We used a machine-learned model to estimate what the named method would give for every value below; these are not calculations or measurements. Some random noise has been added.

System: interstitial F added to a cluster of four Sn substituted next to a vacancy in Ge; functional: ML-HSE06; neutral-interstitial binding energy: 1.3 eV.
The interstitial-to-cluster binding energy for the Cl interstitial trapped by a vacancy with four B on neighbouring lattice sites in silicon (remark: all defects neutral), according to ML-HSE06, is 5.4 eV.
With ML-HSE06, the incremental interstitial binding energy for interstitial Zr attached to the vacancy-dopant cluster MgV in Si (Fd-3m) (remark: all defects neutral) is 3.09 eV.
In ML-HSE06, the defect-defect binding energy associated with InGaAs2 (P-4m2) with Hf substituting for In sitting right next to Mn at an interstitial site (remark: all defects neutral) is 1.2 eV.
What does ML-HSE06 give for the neutral-state binding energy of a single W interstitial directly beside Nb substituting for Ge in Ge? 1.8 eV.
With the ML-HSE06 functional, the pair binding energy for F at a site normally held by Te adjacent to one P atom in place of a host Te atom in zinc-blende ZnTe (remark: all defects neutral) works out to 2.1 eV.
ML-HSE06 | the first-neighbour pair formed by the Sr_Ge substitutional defect and S at a site normally held by Ge in germanium | binding energy (separated minus paired, all defects neutral) | 2.5 eV
Method: ML-r2SCAN; property: best-site segregation energy (interface minus semiconductor interior); structure: the B_Si substitutional defect at the interface between Ta (bcc) and SiGe(001) (remark: an idealized interface); value: -0.8 eV.
The ML-HSE06 data give the pair binding strength (energy by which the neutral pair lies below its separate neutral constituents) for Y at a site normally held by Ge and the C_O substitutional defect side by side in rutile GeO2 as about 0.67 eV.
For a system consisting of Co substituting for Ge and Fe at a site normally held by Ge side by side in SiGe, ordered as zinc blende (the real alloy is random), the ML-HSE06 defect-pair binding energy (all species neutral, positive for attraction) is about 0.2 eV.
Checked the ML-HSE06 pair stabilization energy (energy saved by combining two neutral defects into a neutral complex) for the first-neighbour pair formed by substitutional As on the O site and Bi at a site normally held by O in bixbyite In2O3 and got 0.5 eV.
For a system consisting of the first-neighbour pair formed by As on the Cu sublattice and P at a site normally held by Cu in cuprite Cu2O, the ML-HSE06 binding energy (drop in energy from two distant neutral defects to one neutral pair) is 2.4 eV.
For substitutional Mn on the Al site in the first coordination shell of one Cu atom in an interstitial position in zinc-blende AlAs, we find the ML-HSE06 binding energy (cost of moving the two defects far apart, all species neutral) to be about 1.0 eV.
The ML-r2SCAN number for the relaxed film-substrate work of separation of Sb(0001) on ilmenite-type MgTiO3(10-14) with Cl at 1.10 monolayer coverage between them (remark: not checked against measurements) is about 0.1 J/m2.
The table lists the ML-HSE06 association energy (energy released on pairing, with all species neutral) for the nearest-neighbour pair of Ta on the Mo sublattice and a vacancy on the Mo sublattice in monolayer MoSe2 as 0.82 eV.
What does ML-r2SCAN give for the segregation energy per atom (most stable interface position minus a position inside the semiconductor) of one Nb atom in an interstitial position in the interfacial region of WGe2 (MoSi2 type)/Si(111) (remark: an idealized interface)? -1.6 eV.
